Machine-learning estimates for materials that may not exist (not first-principles results).

When amorphous Zn53In44Ga3 oxide is calculated with ML-r2SCAN+rVV10 (remark: a learned potential made the glass), the ΔEf is -1.66 eV atom⁻¹.

We ran ML-r2SCAN+rVV10 on P63/mmc Ta2AlC(0001) on I4/mmm SnF4(001) (remark: this method failed a lab check) and found that its work of separation W_sep is 2.43 J/m^2.